{"formula": "RaPb7Zr4Ge4O24", "sg": "Fmm2", "xc": "ML-r²SCANh", "heat of formation [eV atom⁻¹]": -2.30}
{"formula": "Ba6Zn2Al", "sg": "Immm", "xc": "ML-r2SCAN meta-GGA", "ρ(300 K) [micro-ohm cm]": 188}